These calculated values have been blurred a little, so none is exact

formula	system	functional	ε(-1/-3) − E_V [eV]
baddeleyite-type HfO2	single F atom replacing O and one Ba atom in place of a host Hf atom side by side	approximate HSE06	5.74